Formula & Functional & Unrelaxed work of adhesion [J m-2] \\
\hline
single-layer InSe on a Ca$_{2}$N electrode & ML-r2SCAN+rVV10 & 2.38 \\